Estimated by a model fitted to DFT

polar orthorhombic HfO2, Zr in place of one Hf atom next to a Li interstitial by surrogate HSE06 -> binding energy for all-neutral constituents 0.29 eV
diamond cubic Si in Fd-3m, one Sb atom in place of a host Si atom as a nearest neighbour of substitutional Se on the Si site by estimated HSE06 -> binding energy at E_F = mid-gap 0.32 eV
corundum (Al2O3), nearest-neighbour configuration of a single W atom replacing Al and W on the Al sublattice by ML-estimated HSE06 -> binding energy for W_Al(+1) + W_Al(+2) → W_Al–W_Al(+3) -0.39 eV
monoclinic ZrO2, Nb replacing a Zr atom next to a Zn atom occupying a Zr site by ML-estimated HSE06 -> binding energy (positive if they attract) (Nb_Zr(+1) + Zn_Zr(-2) → Nb_Zr–Zn_Zr(-1)) 0.63 eV
wurtzite GaN, Li_Ga-Ga_i pair by surrogate HSE06 -> association energy for Li_Ga(-2) + Ga_i(+3) → Li_Ga–Ga_i(+1) 5.58 eV
antiferrodistortive SrTiO3, Sn on Sr's site next to Y on Sr's site by estimated HSE06 -> fixed-charge binding energy for Sn_Sr(+2) + Y_Sr(+1) → Sn_Sr–Y_Sr(+3) -0.07 eV
InGaZnO4 in P2/m, substitutional Sb on the In site immediately neighbouring an extra F atom between lattice sites, an ordered alloy by ML-predicted HSE06 -> binding energy (positive if they attract) (between neutral defects) 2.8 eV
HfZrO4 in Pc, C_Hf-F_O pair, an ordered alloy by surrogate HSE06 -> complex binding energy for total charge +1 0.8 eV
sphalerite ZnSe, In_Zn substitutional defect in the first coordination shell of interstitial C by surrogate HSE06 -> complex binding energy for total charge -1 0.73 eV
zinc-blende GaSb, one In atom in place of a host Ga atom adjacent to interstitial F by surrogate HSE06 -> complex binding energy for total charge +1 -0.05 eV
β-Ga2O3, empty O lattice site immediately neighbouring the K_i defect by ML-predicted HSE06 -> binding energy (positive if they attract) (between neutral defects) 0.22 eV
germanium, nearest-neighbour pair of the Te-on-Ge substitution and interstitial O by ML-HSE06 -> binding energy (attraction positive) for Te_Ge(+2) + O_i(0) → Te_Ge–O_i(+2) 0.11 eV
zinc-blende InP in F-43m, nearest-neighbor pair of an indium vacancy and a potassium atom occupying an indium site by surrogate HSE06 -> neutral binding energy 1.82 eV
wurtzite ZnO in P63mc, C occupying one O site and S at a site normally held by O side by side by ML-estimated HSE06 -> binding energy evaluated at the conduction band's bottom 0.24 eV
cubic Y2O3 in Ia-3, complex of Si in place of one Y atom and a K interstitial by estimated HSE06 -> binding energy in the neutral charge state 2.06 eV
β-Si3N4 in P63/m, vacancy of N next to interstitial Na by ML-HSE06 -> binding energy of the pair in charge state -1 3.1 eV
Cu2O in Pn-3m, Mg_Cu-Si_Cu pair by ML-HSE06 -> binding energy with pair and constituents neutral 0.83 eV
3C-SiC, single H interstitial directly beside the N interstitial by estimated HSE06 -> binding energy with the Fermi level at the conduction band's bottom 2.09 eV
2H-AlN, Te on N's site next to Zn on Al's site by surrogate HSE06 -> binding energy (positive if they attract) (Te_N(+3) + Zn_Al(+1) → Te_N–Zn_Al(+4)) 2.38 eV
c-In2O3, Si_In-Co_i pair by ML-estimated HSE06 -> binding energy of the complex formed via Si_In(+1) + Co_i(+3) → Si_In–Co_i(+4) -0.09 eV
α-quartz SiO2, V_O-Li_i pair by ML-estimated HSE06 -> neutral complex dissociation energy 1.42 eV
orthorhombic Si2N2O, 1NN complex of a single Fe interstitial with a vacant Si site by estimated HSE06 -> binding energy (positive if they attract) (between neutral defects) 5.04 eV
2H-MoS2 in P63/mmc, 1NN complex of C at a site normally held by S with substitutional Si on the Mo site by ML-estimated HSE06 -> neutral binding energy 0.81 eV
hexagonal La2O3, first-neighbour pair formed by Be occupying one La site and substitutional Mg on the La site by ML-HSE06 -> binding energy when E_F lies at mid-gap 0.12 eV